Surrogate-model predictions

| Formula | Functional | Remark | Interfacial work of separation [J/m2] |
|---|---|---|---|
| P63/mmc PtSb(10-10) on R-3m Pt2Te3(0001) | ML-r²SCAN+rVV10 | - | 0.45 |
| V(110)/CaF2(110) interface | ML-r²SCAN+rVV10 | this method failed a lab check: a work of adhesion's change between two substrates | 0.7 |
| Fm-3m Li2Te(111) on Pmn21 Cu2HgSiSe4(010) | ML-r²SCAN+rVV10 | - | 0.35 |
| NiB(111) [Cmcm] grown on Li(110) [Im-3m] | ML-r²SCAN+rVV10 | - | 2.26 |
| ZrRu(111) [Pm-3m] grown on Ru5Si3(010) [Pbam] | ML-r²SCAN+rVV10 | - | 4.85 |
| BeTe(111)A [F-43m] grown on La2O3(01-11) [P-3m1] | ML-r²SCAN+rVV10 | - | 1.22 |
| P63/mmc InSe(0001) on Pnma Ca2GeO4(100) | ML-r²SCAN+rVV10 | - | 0.36 |
| Im-3m Li(100) on Fm-3m Ar(100) | ML-r²SCAN+rVV10 | this method failed a lab check: work of separation | 0.09 |
| VTc(110) [Pm-3m] grown on VIr3(110) [Pm-3m] | ML-r²SCAN+rVV10 | - | 5.5 |
| GaAs(110) [F-43m] grown on V2MoO8(010) [Cmm2] | ML-r²SCAN+rVV10 | - | 0.92 |
| Fm-3m AcH2(110) on P4/nmm PbClF(001) | ML-r²SCAN+rVV10 | this method failed a lab check: work of separation | 0.69 |
| TaNi2(110) [I4/mmm] grown on CaWO4(001) [I41/a] | ML-r²SCAN+rVV10 | this method failed a lab check: work of separation | 1.84 |
| Bi(0001) [R-3m] grown on RbYS2(0001) [R-3m] | ML-r²SCAN+rVV10 | this method failed a lab check: work of separation | 0.21 |
| Zn(0001) [P63/mmc] grown on DyH2(111) [Fm-3m] | ML-r²SCAN+rVV10 | - | 1.5 |
| Co2Si(101) [Pnma] grown on Cu(111) [Fm-3m] | ML-r²SCAN+rVV10 | - | 3.71 |
| HoRh(111) [Pm-3m] grown on Y5Si3(0001) [P63/mcm] | ML-r²SCAN+rVV10 | - | 3.35 |